# A fitted model's guesses for materials that may not exist (not first-principles results)

ML-r²SCAN run on B4 Mo3 (Immm) finished: highest plasma frequency = 6.7 eV
ML-r²SCAN run on Al1 Ir1 Sc1 Y1 (P4mm) finished: interband ε2 (1.25 eV) = 27